Neural-network predictions for known or invented materials

Formula	Theory	Remark	Work of separation [J/m²]
bilayer TiVSe4	ML-r²SCAN+rVV10	this method failed a lab check	0.349